Surrogate-model predictions

When Pm-3m NiAl(110) on Fm-3m CeO2(110) is calculated with ML-predicted r²SCAN+rVV10 (remark: this method failed a lab check: work of separation), the work of separation W$_{sep}$ is 1.32 J/m2. When Pnma ScAlO3(001) on P21/m ZrSe3(001) is calculated with ML-predicted r²SCAN+rVV10, the work of separation W$_{sep}$ is 0.43 J/m2. We ran ML-predicted r²SCAN+rVV10 on P21/m NbSe3(001) on Cmcm Ca3VN3(100) (remark: this method failed a lab check: work of separation) and found that its work of separation W$_{sep}$ is 1.13 J/m2. When R3m NiS (11$\bar{2}$0)/R$\bar{3}$m RbNdSe$_2$ (0001) is calculated with ML-predicted r²SCAN+rVV10 (remark: this method failed a lab check: work of separation), the work of separation W$_{sep}$ is 0.45 J/m2. We ran ML-predicted r²SCAN+rVV10 on Pm$\bar{3}$n Nb$_3$Sn (100)/Pm$\bar{3}$m YAg (110) and found that its work of separation W$_{sep}$ is 2.81 J/m2. We ran ML-predicted r²SCAN+rVV10 on P-3m1 TiSe2(0001) on Fd-3m YPt2(111) and found that its work of separation W$_{sep}$ is 1.85 J/m2. We ran ML-predicted r²SCAN+rVV10 on the Ag (111)–NaTaO$_3$ (120) interface (remark: this method failed a lab check: a work of adhesion's change between two substrates) and found that its work of separation W$_{sep}$ is 0.51 J/m2. When Fd$\bar{3}$m YRh$_2$ (100)/R$\bar{3}$ SbI$_3$ (10$\bar{1}$1) is calculated with ML-predicted r²SCAN+rVV10 (remark: this method failed a lab check: work of separation), the work of separation W$_{sep}$ is 2.18 J/m2. We ran ML-predicted r²SCAN+rVV10 on Cmcm TaB(010) on C2/c GdNbO4(110) (remark: this method failed a lab check: work of separation) and found that its work of separation W$_{sep}$ is 2.01 J/m2. We ran ML-predicted r²SCAN+rVV10 on the RuAl (110)–layered boron nitride-type BN (0001) interface (remark: this method failed its lab check) and found that its work of separation W$_{sep}$ is 0.67 J/m2. When Pm-3m ScPt(110) on P42/mnm IrO2(100) is calculated with ML-predicted r²SCAN+rVV10, the work of separation W$_{sep}$ is 4.68 J/m2. When Cmcm YSi (001)/Pmmn Cu$_3$Al (021) is calculated with ML-predicted r²SCAN+rVV10, the work of separation W$_{sep}$ is 2.22 J/m2. We ran ML-predicted r²SCAN+rVV10 on Cmcm SnSe (010)/P2$_1$2$_1$2$_1$ As$_2$O$_5$ (100) and found that its work of separation W$_{sep}$ is 1.34 J/m2. When P6/mmm YSi$_2$ (10$\bar{1}$0)/Fm$\bar{3}$m LiI (100) is calculated with ML-predicted r²SCAN+rVV10 (remark: this method failed a lab check: work of separation), the work of separation W$_{sep}$ is 0.26 J/m2. We ran ML-predicted r²SCAN+rVV10 on the CuAu (101)–BaO-ended BaZrO$_3$ (001) interface (remark: this method failed a lab check: a work of adhesion's change between two substrates) and found that its work of separation W$_{sep}$ is 0.78 J/m2. When P6$_3$/mmc Be (10$\bar{1}$1)/P$\bar{6}$2m CaAgAs (10$\bar{1}$0) is calculated with ML-predicted r²SCAN+rVV10 (remark: this method failed a lab check: work of separation), the work of separation W$_{sep}$ is 1.97 J/m2. When I$\bar{4}$2d CaGeN$_2$ (001)/P2$_1$/c Pb$_2$O$_3$ (10$\bar{1}$) is calculated with ML-predicted r²SCAN+rVV10, the work of separation W$_{sep}$ is 1.58 J/m2. We ran ML-predicted r²SCAN+rVV10 on P6$_3$/mmc Ru (0001)/R3m Ga$_3$PO$_7$ (11$\bar{2}$0) (remark: this method failed a lab check: work of separation) and found that its work of separation W$_{sep}$ is 2.34 J/m2. We ran ML-predicted r²SCAN+rVV10 on Fm$\bar{3}$m Cu (110)/I4/mcm Ta$_2$Ni (110) and found that its work of separation W$_{sep}$ is 4.38 J/m2. We ran ML-predicted r²SCAN+rVV10 on P2$_1$/m In$_6$S$_7$ (001)/R$\bar{3}$m RbTbS$_2$ (10$\bar{1}$4) and found that its work of separation W$_{sep}$ is 0.7 J/m2. When Im$\bar{3}$m Nb (111)/Pm$\bar{3}$m BaMoO$_3$ (100) is calculated with ML-predicted r²SCAN+rVV10, the work of separation W$_{sep}$ is 3.48 J/m2. We ran ML-predicted r²SCAN+rVV10 on P$\bar{6}$m2 MoP (10$\bar{1}$1)/Pmmn TaNi$_3$ (001) and found that its work of separation W$_{sep}$ is 4.67 J/m2. When the Ta (110)–TiSi (001) interface is calculated with ML-predicted r²SCAN+rVV10 (remark: this method has passed no lab check, and failed one on pairs that react), the work of separation W$_{sep}$ is 3.9 J/m2. When R$\bar{3}$m Ti$_8$C$_5$ (0001)/Fm$\bar{3}$m CsH (100) is calculated with ML-predicted r²SCAN+rVV10 (remark: this method failed a lab check: work of separation), the work of separation W$_{sep}$ is 1.41 J/m2.